A fitted model's guesses.

Compound & Space group & System & Method & Remark & Result \\
\hline
Aurivillius-phase Nb2Bi2SrO9 & Cmc21 & substitutional sulfur on the bismuth site (S_{Bi}), under the most favorable growth conditions for the defect & ML-r2SCAN with HSE06 band edges & further charges may be stable & formation energy with Fermi level at valence band top (charge 0) 2.2 eV \\
Ca2PN3 & Cmce & - & ML-r2SCAN & - & zero point energy 82 meV/atom \\
MgCd2Se2S & Cmc21 & - & ML-r2SCAN+rVV10 and r2SCAN & - & total infrared intensity 1432 km/mol \\
Hg0.3125Zn0.5625Mg0.125S/Al0.25Ga0.75As on GaAs0.625Sb0.375(110) & - & - & ML-HSE06 + spin-orbit coupling & - & estimated second layer's gap 1.1 eV \\
MnCs6Te4 & P63mc & - & ML-r2SCAN and HSE06 & - & largest shear thickness coupling k2 10 % \\
InNa2BS4 & I-4 & - & ML-r2SCAN + spin-orbit coupling & - & r2SCAN gap with the coupling 3.1 eV \\
Mo2ScNaO8 & C2/c & temperature: 300 K & ML-r2SCAN+U & - & tunnelling percent of conductivity 26 \\
Zr2FeCoTe4 & P3m1 & - & ML-r2SCAN & - & largest atomic moment 2.6 μB \\
MoFe2Ba3O9 & P63mc & - & ML-r2SCAN+U & - & Debye temperature of the mean phonon frequency 581 K \\
Ir5Cu4W & P4/mmm & - & ML-r2SCAN & - & unscreened plasma energy of free electrons 6.2 eV \\
In2UO6 & Pa-3 & - & ML-r2SCAN+rVV10 shifted to the HSE06 gap & - & estimated onset above band gap 0.14 eV \\
Zn2Ho2Se5 & C2/m & - & ML-r2SCAN+rVV10 & 4f moments left out & net moment 0.00 μB per atom \\
In2MgHf2 & P4/mbm & - & ML-r2SCAN & - & lowest plasma frequency 2.1 eV \\
BaGeP2S5 & P21 & - & ML-r2SCAN+rVV10 & - & Debye temperature of the mean phonon frequency 444 K \\
SnFe3Li8F20 & P2 & - & ML-r2SCAN & - & hole density of states mass 24 m_e \\
Al4IrPtLa2 & Amm2 & - & ML-r2SCAN & - & elastic constant (C11) 143 GPa \\